MnAg2SrCl8 (space group P-1)
functional: ML-r²SCAN+rVV10
formation energy per atom: -1.40 eV/atom